# Values estimated by a neural network for possibly hypothetical materials (not calculations)

Calculations on hexagonal SrAs(101̄0) on a cubic Si(110) substrate, fit 3 with ML-r2SCAN+rVV10 with HSE06 band edges yield a valence-band edge of SrAs above that of Si of -0.1 eV.
With ML-r2SCAN+rVV10 with HSE06 band edges, we obtain for orthorhombic BaMgF₄(010) on a P-AuBr(001) substrate a valence-band edge of BaMgF₄ above that of AuBr of -4.2 eV.
With ML-r2SCAN+rVV10 with HSE06 band edges, we obtain for cubic Cu₃TaS₄(110) on a hexagonal BeO(0001)B substrate, fit 2 a valence-band edge of Cu₃TaS₄ above that of BeO of 2.9 eV.
With ML-r2SCAN+rVV10 with HSE06 band edges, we obtain for trigonal MgCl₂(0001) on a monoclinic PbTi₃O₇(001) substrate a valence-band edge of MgCl₂ above that of PbTi₃O₇ of -2.1 eV.
With ML-r2SCAN+rVV10 with HSE06 band edges, we obtain for orthorhombic Sr₂PdO₃(001) on an orthorhombic CaBr₂(100) substrate a valence-band edge of Sr₂PdO₃ above that of CaBr₂ of 3.9 eV.
With ML-r2SCAN+rVV10 with HSE06 band edges, we obtain for tetragonal CuAlS₂(110) on a Bi₂ZnO₆(110) (P4₂/mnm) substrate a valence-band edge of CuAlS₂ above that of Bi₂ZnO₆ of 0.9 eV.
Calculations on orthorhombic PtF₄(010) on a rhombohedral NaHF₂(112̄0) substrate, fit 2 with ML-r2SCAN+rVV10 with HSE06 band edges yield a valence-band edge of PtF₄ above that of NaHF₂ of 0.4 eV.
With ML-r2SCAN+rVV10 with HSE06 band edges, we obtain for rock-salt CdO(100) on a rhombohedral RbTbSe₂(0001) substrate (remark: 4f levels left out) a valence-band edge of CdO above that of RbTbSe₂ of -1.6 eV.
With ML-r2SCAN+rVV10 with HSE06 band edges, we obtain for cubic GaN(110) on a cubic RbBr(100) substrate a valence-band edge of GaN above that of RbBr of 1.4 eV.
With ML-r2SCAN+rVV10 with HSE06 band edges, we obtain for tetragonal BaHfN₂(001) on a half-Heusler YNiSb(110) substrate, fit 2 a valence-band edge of BaHfN₂ above that of YNiSb of -1.0 eV.
Calculations on orthorhombic Cs₂Se₃(010) on a hexagonal Al₅C₃N(0001) substrate with ML-r2SCAN+rVV10 with HSE06 band edges yield a valence-band edge of Cs₂Se₃ above that of Al₅C₃N of -0.3 eV.
Calculations on hexagonal BaAgP(101̄2) on a rhombohedral GeTe(112̄0) substrate with ML-r2SCAN+rVV10 with HSE06 band edges yield a valence-band edge of BaAgP above that of GeTe of 0.1 eV.
With ML-r2SCAN+rVV10 with HSE06 band edges, we obtain for cubic GaN(110) on a triclinic Te₃SeO₈(001) substrate a valence-band edge of GaN above that of Te₃SeO₈ of 0.9 eV.
With ML-r2SCAN+rVV10 with HSE06 band edges, we obtain for Cmc21 Al4CO4(110) on P-3m1 Pr2O2S(0001), fit 2 (remark: 4f levels left out) a valence-band edge of Al₄CO₄ above that of Pr₂O₂S of -0.3 eV.
With ML-r2SCAN+rVV10 with HSE06 band edges, we obtain for orthorhombic Sb₂S₃(101) on a cubic AlAs(110) substrate a valence-band edge of Sb₂S₃ above that of AlAs of -0.6 eV.
Calculations on cubic SrO(100) on a tetragonal TeO₂(100) substrate with ML-r2SCAN+rVV10 with HSE06 band edges yield a valence-band edge of SrO above that of TeO₂ of 0.4 eV.